Sc₄Si₁₇MoRu₇ [I2₁2₁2₁]
functional: ML-r²SCAN
ρ(300 K): 114 μΩ·cm

amorphous LaLuO3 on monolayer WSe2
functional: ML-r2SCAN with hybrid band edges
remark: a learned potential made the glass; this method failed a lab check
conduction band offset (insulator relative to the semiconductor): 2.97 eV

CsRh₆Te₂ [P4/mmm], (110) face
functional: ML-r2SCAN+rVV10
γ_surf: 1.03 J/m²

Pb4Zr3TiO12 [Pm], (001) surface
functional: ML-r²SCAN
γ_surf: 0.92 J/m²

Sn [Fm3̄m], isolated Mn impurity
functional: ML-r²SCAN
solution energy relative to the elemental solute: 0.50 eV

Ba₃MgZnSeO₁₀ [C2/c]
functional: ML-r²SCAN
r2SCAN-BTE orientationally averaged lattice thermal conductivity at 300 K in the isotopically pure limit: 2.70 W/m·K

TaB (001)/AlGaAs₂ (001) [zincblende (100)] interface
functional: ML-r2SCAN+rVV10 with HSE06 band edges
remark: this method failed a lab check
electron injection barrier: 0.95 eV

film of Zr₂Rh on AlAs (001)
functional: ML-r²SCAN
interface energy E_int: 0.05 J/m²

Co₄Nb₂O₉ [P2₁/c], (101̄) face, from the bulk band edges
functional: ML-r²SCAN
ionization potential: 5.84 eV

VCoRh₂ [P2₁], (101) face
functional: ML-r²SCAN
work function: 4.59 eV

Cs4Sn3Te8 [C2/c], (11-1) surface
functional: ML-r²SCAN
γ_surf: 0.12 J/m²

In₀.₃₇₅Al₀.₆₂₅As₀.₉₃₇₅Sb₀.₀₆₂₅/InₓAl₁₋ₓP (x = 0.625) (substrate: Zn₀.₆₂₅Cd₀.₃₇₅Se(001))
functional: ML-HSE06 + spin-orbit coupling
remark: this method failed a lab check
conduction band offset (second layer relative to the first layer): 0.10 eV

Cs₃Re₂OF₁₀ [I4/mmm]
functional: ML-r²SCAN
hole mass: 24.8 mₑ

Zn₂₁Fe₃₁Cu₇Pd₆ [Imm2]
functional: ML-r²SCAN
shear modulus: 50 GPa

Li₂AgSb [Cmcm]
functional: ML-r2SCAN+rVV10, without spin-orbit coupling, averaged at 300 K, over all directions
avg. m_h*: 0.245 mₑ

YCr₃(GaO₃)₄ [Pm3̄m]
functional: ML-r2SCAN+U
CBM effective mass: 1.55 mₑ

Hf₂PtO₅ [C2/m], (001) face
functional: ML-r²SCAN
γ_surf: 0.93 J/m²

Be (0001)/ScNiBi (110) interface
functional: ML-r2SCAN+rVV10 with HSE06 band edges
remark: this method failed a lab check
electron injection barrier: 0.07 eV

W₃TeS₅ [Cmc2₁]
functional: ML-r2SCAN+rVV10
hole mass: 0.78 mₑ

ZnBe2Se3 [Cc], Eu on Zn's site
functional: ML-r2SCAN with HSE06 band edges
remark: further charges may be stable
E(+1/0) - E_VBM: 0.89 eV

Cs3TiF6 [Immm]
functional: ML-r2SCAN+U
estimated electronic band gap: 1.96 eV

SrTi2SnO6 [I4mm]
functional: ML-r²SCAN
estimated electronic band gap: 1.61 eV

ZrPtGe [Pnma], (001) face
functional: an ML model of the study of adsorption in HSE06+D4 (starting from r2SCAN's structures)
E_ads of OH (HSE06+D4): -1.32 eV

RbTeSe3 [P21/c], neutral Se vacancy, Se-rich
functional: ML-r2SCAN+rVV10
E_f: 0.46 eV